A fitted model's guesses for possibly hypothetical materials (not calculations).

[ML-r2SCAN+D3] amorphous Si–As–Te (13 at.% Si, 29 at.% As and 58 at.% Te) (remark: a learned potential made the glass): estimated bandgap without tail states = 1.1 eV
[ML-r2SCAN] amorphous Sb oxynitride with 23% N (remark: a learned potential made the glass): estimated band gap (tail states included) = 2.0 eV
[ML-r2SCAN+D3] amorphous P–Te (28 at.% P and 72 at.% Te) (remark: a learned potential made the glass): estimated bandgap without tail states = 0.9 eV
[ML-HSE06] amorphous Sb28Ge19Te53 (remark: a learned potential made the glass): estimated bandgap without tail states = 1.2 eV